Surrogate-model predictions

## hafnon (HfSiO4), nitrogen incorporated on the oxygen sublattice next to tin incorporated on the hafnium sublattice
ML-HSE results
remark: shallow levels aren't counted
(+4/+3) CTL above the VBM: 0.91 eV

## monoclinic HfO2 (space group P21/c), K on Hf's site next to interstitial H
surrogate HSE results
remark: shallow levels aren't counted
(+2/+1) CTL above the VBM: 0.67 eV

## alpha-Al2O3, magnesium incorporated on the aluminum sublattice next to sodium incorporated on the aluminum sublattice
ML-HSE results
remark: shallow levels aren't counted
(+1/0) CTL above the VBM: 0.72 eV

## InGaZnO4 (space group P2/m), tungsten incorporated on the gallium sublattice next to tungsten incorporated on the zinc sublattice, ordered alloy structure
ML-predicted HSE results
remark: shallow levels aren't counted
(+3/+2) CTL above the VBM: 2.31 eV

## GaN, fluorine incorporated on the nitrogen sublattice next to niobium incorporated on the gallium sublattice
ML-HSE results
remark: shallow levels aren't counted
(+1/0) CTL above the VBM: 2.61 eV

## A-type La2O3, iodine incorporated on the oxygen sublattice next to the oxygen vacancy
surrogate HSE results
remark: shallow levels aren't counted
(-1/-3) CTL above the VBM: 5.03 eV

## C (space group Fd-3m), carbon self-interstitial next to nickel in an interstitial position
estimated HSE results
remark: shallow levels aren't counted
(-1/-2) CTL above the VBM: 5.19 eV

## rhombohedral LaAlO3, molybdenum incorporated on the lanthanum sublattice next to titanium incorporated on the lanthanum sublattice
estimated HSE results
remark: shallow levels aren't counted
(+4/+3) CTL above the VBM: 1.89 eV